Rb₂AgCl₃ in Pnma, orthorhombic by ML-r2SCAN+rVV10 → CBM effective mass 0.5 m₀